compound  functional  remark  result
SrNiF6(11-20) [R-3m] grown on NbO2(100) [I4_1/a]  ML-r2SCAN+rVV10 with HSE06 band edges  -  valence band offset Ev(SrNiF6) − Ev(NbO2) -2.76 eV
WSe2(0001) [P6_3/mmc] grown on FeSe2(001) [Pnnm]  ML-r2SCAN+rVV10 with HSE06 band edges  -  valence band offset Ev(WSe2) − Ev(FeSe2) 0.32 eV
PbBrF(001) [P4/nmm] grown on La2O3(0001) [P-3m1]  ML-r2SCAN+rVV10 with HSE06 band edges  -  valence band offset Ev(PbBrF) − Ev(La2O3) -1.15 eV
Ba2PbO4(001) [I4/mmm] grown on GeSe(100) [Pnma]  ML-r2SCAN+rVV10 with HSE06 band edges  -  valence band offset Ev(Ba2PbO4) − Ev(GeSe) -2.05 eV
Fm-3m KI(100) on F-43m AlAs(110)  ML-r2SCAN+rVV10 with HSE06 band edges  -  valence band offset Ev(KI) − Ev(AlAs) -1.25 eV
ScNbO4(010) [P2/c] grown on Ba2BiSbO6(10-11) [R-3]  ML-r2SCAN+rVV10 with HSE06 band edges  -  valence band offset Ev(ScNbO4) − Ev(Ba2BiSbO6) -2.43 eV
WS2(0001) [P6_3/mmc] grown on Ba3P4(010) [Fdd2]  ML-r2SCAN+rVV10 with HSE06 band edges  -  valence band offset Ev(WS2) − Ev(Ba3P4) -0.72 eV
CdTe(110) [F-43m] grown on ZnO(0001)A [P6_3mc]  ML-r2SCAN+rVV10 with HSE06 band edges  -  valence band offset Ev(CdTe) − Ev(ZnO) 1.61 eV
SrTiN2(001) [P4/nmm] grown on BaSrTi2O6(110) [I4mm] [perovskite (100)]  ML-r2SCAN+rVV10 with HSE06 band edges  -  valence band offset Ev(SrTiN2) − Ev(BaSrTi2O6) 1.24 eV
SiO2(10-10) [P3_221] grown on PrBr3(11-20) [P6_3/m]  ML-r2SCAN+rVV10 with HSE06 band edges  4f levels left out  valence band offset Ev(SiO2) − Ev(PrBr3) -1.87 eV
NaInS2(10-14) [R-3m] grown on Xe(111) [Fm-3m]  ML-r2SCAN+rVV10 with HSE06 band edges  -  valence band offset Ev(NaInS2) − Ev(Xe) 2.19 eV
Gd3GaO6(110) [Cmc2_1] grown on Sb2S3(100) [Pnma]  ML-r2SCAN+rVV10 with HSE06 band edges  4f levels left out  valence band offset Ev(Gd3GaO6) − Ev(Sb2S3) -1.47 eV
CaSO4(010) [Cmcm] grown on Ag2BaSnS4(001) [I222]  ML-r2SCAN+rVV10 with HSE06 band edges  -  valence band offset Ev(CaSO4) − Ev(Ag2BaSnS4) -3.50 eV
MgF2(100) [P4_2/mnm] grown on YOF(0001) [R-3m]  ML-r2SCAN+rVV10 with HSE06 band edges  -  valence band offset Ev(MgF2) − Ev(YOF) -3.03 eV
InGaP2(001) [P-4m2] [zincblende (100)] grown on La2O2S(0001) [P-3m1]  ML-r2SCAN+rVV10 with HSE06 band edges  -  valence band offset Ev(InGaP2) − Ev(La2O2S) 1.72 eV
P63mc AlN(10-10) on Fm-3m BaSe(100)  ML-r2SCAN+rVV10 with HSE06 band edges  -  valence band offset Ev(AlN) − Ev(BaSe) -0.89 eV